* Mg2Cu on GaAs(001): ML-r²SCAN with HSE06 band edges (remark: this method failed a lab check) barrier height Φ_Bn 0.46 eV
* Nb3Sn on Si(111), with segregated Se: ML-r²SCAN with HSE06 band edges (remark: this method failed a lab check) barrier height Φ_Bn 0.36 eV
* AlGaAs2(001)/WN interface: ML-r²SCAN with HSE06 band edges (remark: this method failed a lab check) barrier height Φ_Bn 0.81 eV
* Si(110)/TaB2 interface, with Mo segregated at the interface: ML-r²SCAN with HSE06 band edges (remark: this method failed a lab check) barrier height Φ_Bn 0.47 eV
* 3C-SiC(110)/ScSb interface: ML-r²SCAN with HSE06 band edges (remark: this method failed a lab check) barrier height Φ_Bn 0.55 eV
* Si(100)/Ni3B interface, with Se segregated at the interface: ML-r²SCAN with HSE06 band edges (remark: this method failed a lab check) barrier height Φ_Bn 0.39 eV
* Ge(111)/V3Sn interface: ML-r²SCAN with HSE06 band edges (remark: this method failed a lab check) barrier height Φ_Bn 0.56 eV
* ScAg on SiGe(110): ML-r²SCAN with HSE06 band edges (remark: this method failed a lab check) barrier height Φ_Bn 0.48 eV
* ScRu on In2AsP(110): ML-r²SCAN with HSE06 band edges (remark: this method failed a lab check) barrier height Φ_Bn -0.19 eV
* GaN(0001)/RuSb interface: ML-r²SCAN with HSE06 band edges (remark: this method failed a lab check) barrier height Φ_Bn 0.40 eV
* AlGaAs2(001)/YB12 interface: ML-r²SCAN with HSE06 band edges (remark: this method failed a lab check) barrier height Φ_Bn 0.72 eV
* ZnTe(001)/VP4 interface: ML-r²SCAN with HSE06 band edges (remark: this method failed a lab check) barrier height Φ_Bn 1.47 eV
* 3C-SiC(100)/ZrRu interface: ML-r²SCAN with HSE06 band edges (remark: this method failed a lab check) barrier height Φ_Bn 0.43 eV
* CuSe2 on Ge(111): ML-r²SCAN with HSE06 band edges (remark: this method failed a lab check) barrier height Φ_Bn 0.43 eV
* GaN(0001)/AuPb2 interface: ML-r²SCAN with HSE06 band edges (remark: this method failed a lab check) barrier height Φ_Bn 0.70 eV
* c-BN(001)/AuIn2 interface: ML-r²SCAN with HSE06 band edges (remark: this method failed a lab check) barrier height Φ_Bn 3.13 eV
* Ga2AsP(110)/Mg2La interface: ML-r²SCAN with HSE06 band edges (remark: this method failed a lab check) barrier height Φ_Bn 0.99 eV
* CdSe(000-1)/RhIn interface: ML-r²SCAN with HSE06 band edges (remark: this method failed a lab check) barrier height Φ_Bn 0.13 eV
* 4H-SiC(0001)/MoB interface: ML-r²SCAN with HSE06 band edges (remark: this method failed a lab check) barrier height Φ_Bn 1.26 eV
* Hf2Ni on GaN(000-1): ML-r²SCAN with HSE06 band edges (remark: this method failed a lab check) barrier height Φ_Bn 0.55 eV
* AlGaN2(10-10)/ZrSi2 interface: ML-r²SCAN with HSE06 band edges (remark: this method failed a lab check) barrier height Φ_Bn 1.49 eV
* AlGaAs2(001)/Zr2Co interface: ML-r²SCAN with HSE06 band edges (remark: this method failed a lab check) barrier height Φ_Bn 0.73 eV
* Ge(100)/RhO2 interface: ML-r²SCAN with HSE06 band edges (remark: this method failed a lab check) barrier height Φ_Bn 0.58 eV
* β-Ga2O3(100)/NiSi2 interface: ML-r²SCAN with HSE06 band edges (remark: this method failed a lab check) barrier height Φ_Bn 0.45 eV
* c-BN(001)/Y5Si3 interface: ML-r²SCAN with HSE06 band edges (remark: this method failed a lab check) barrier height Φ_Bn 3.28 eV
* GaSb(110)/ScAg interface: ML-r²SCAN with HSE06 band edges (remark: this method failed a lab check) barrier height Φ_Bn 0.21 eV
* Ge(110)/ZrC interface: ML-r²SCAN with HSE06 band edges (remark: this method failed a lab check) barrier height Φ_Bn 0.50 eV
* Hf5Sn3 on Ge(110): ML-r²SCAN with HSE06 band edges (remark: this method failed a lab check) barrier height Φ_Bn 0.55 eV
* InGaAs2(110)/ScPd2Ga interface: ML-r²SCAN with HSE06 band edges (remark: this method failed a lab check) barrier height Φ_Bn -0.21 eV
* ZnS(001)/IrSn2 interface: ML-r²SCAN with HSE06 band edges (remark: this method failed a lab check) barrier height Φ_Bn 1.60 eV
* 3C-SiC(100)/RhO2 interface: ML-r²SCAN with HSE06 band edges (remark: this method failed a lab check) barrier height Φ_Bn 0.58 eV
* MoNi4 on diamond(001): ML-r²SCAN with HSE06 band edges (remark: this method failed a lab check) barrier height Φ_Bn 4.38 eV